Rough figures, taken from calculations and perturbed at random

Calculations on the Zn(Al)-Hf(Al) associate in alpha-aluminum oxide with approximate HSE06 yield a complex binding energy (energy cost of separating the pair) for Hf(Al)⁺ + Zn(Al)⁻ ⇌ (Hf(Al)–Zn(Al))⁰ of 0.93 eV.
With approximate HSE06, we obtain for La on Zr's site next to Sc on Hf's site in HfZrO4 (space group Pc) (an ordered alloy) (remark: the host may rearrange around La_Zr–Sc_Hf(+2); the host may rearrange around La_Zr(+2); the host may rearrange around Sc_Hf(+1)) a complex binding energy (energy cost of separating the pair) for Fermi level at the host's own trapped hole's level of 0.79 eV.
Calculations on the Cl(O)-C(O) associate in beta-gallium(III) oxide (space group C2/m) with approximate HSE06 (remark: C_O–Cl_O(+5) may not be converged; the host may rearrange around C_O–Cl_O(+5)) yield a (+/5+) charge transition level above the VBM of 2.15 eV.
With approximate HSE06, we obtain for vanadium (V, which isn't a vacancy) on Si's site in 3C-SiC (space group F-43m) a (0/+) charge transition level above the VBM of 1.38 eV.
Calculations on the Y(Hf)-W(Hf) associate in monoclinic hafnia (space group P2₁/c) with approximate HSE06 yield a complex binding energy (energy cost of separating the pair) for W(Hf)²⁺ + Y(Hf)⁻ ⇌ (W(Hf)–Y(Hf))⁺ of 0.24 eV.
Calculations on the Mnᵢ-Ga(Si) associate in diamond cubic silicon (space group Fd3̄m) with approximate HSE06 yield a complex binding energy (energy cost of separating the pair) for Ga(Si)⁻ + Mnᵢ²⁺ ⇌ (Ga(Si)–Mnᵢ)⁺ of 1.15 eV.
Calculations on the Ti(Al)-C(N) associate in wurtzite aluminum nitride with approximate HSE06 yield a (0/+) charge transition level above the VBM of 0.6 eV.
Calculations on B migration by the interstitial mechanism in SnO2 (space group P42/mnm) (rutile, charge +3) with approximate r²SCAN yield a barrier to migration in the [0 0 1] direction of 1.15 eV.
With approximate HSE06, we obtain for the Li(Zn)-Al(Ga) associate in IGZO (InGaZnO₄) (space group P2/m) (an ordered alloy) an acceptor ionization energy (-/0) of 0.6 eV.